Machine-learning estimates, not calculations

crystal & space group & system & theory & remark & result \\
\hline
monoclinic HfO2 & P21/c & interstitial Cr next to interstitial N & ML-predicted hybrid DFT (HSE06) & shallow levels aren't counted & E$_{CBM}$ - E(3-/4-) 0.04 eV \\
3C-silicon carbide & No. 216 & O-on-C substitution complexed with an Y-on-C substitution & ML-predicted hybrid DFT (HSE06) & shallow levels aren't counted & E$_{CBM}$ - E(0/-) 0.05 eV \\